Estimates, from a fitted model

For each compound: ML-estimated band gap [eV]; ML-estimated mean atomic volume [Å³]; ML-estimated Debye temperature [K]; ML-estimated bulk modulus K [GPa]
Na24P6N6O19 | 4.1 12.98 458 52
CsZnGaS3 (No. 63) | 3.7 26.4 219 27.6
Cu(GaO2)2 | 2.7 10.30 517 181
Na0.25Li0.75BiSe2 | 0.49 24.7 198 38.5
Zr3Al4O12 | 5.9 10.21 721 204
Li2MgH4(TeO5)2 | 4.3 9.43 477 63
As2Os0.7Ru0.3 | 0.75 16.71 421 166
CsNi | 1.5 40.2 101 12.6
KTl2VO4 | 3.0 18.94 187 31.6
NaGd(PSi3)2 | 0.9 19.61 421 75
Gd4TiS4O4 | 1.1 17.76 326 97
Zn6Si6O24H12 | 6.1 11.08 413 60
Ba3ZrMo3N6O5 | 2.1 16.38 318 71
Ba2.4Mg0.6Tb2P4S16 | 3.3 24.3 253 34.9
Eu3P2O8 | 3.0 12.88 393 96
RbCrO2 | 2.8 13.10 461 129
LaAs0.5P0.5O3 | 3.8 14.46 356 97
Y0.46Yb0.54VO4 | 3.6 13.20 441 139
NaZn2BO4 | 3.2 11.91 394 79
Cs2Ge2Pb2O7 | 3.8 20.1 206 33.5
RbAlSe2 | 3.5 30.7 162 19.1
Eu2SmInTe5 | 1.1 33.3 167 36.5
Rb3LuGe2O7 | 4.9 17.40 306 62
RbCe2AgSe4 | 1.6 29.2 182 37.9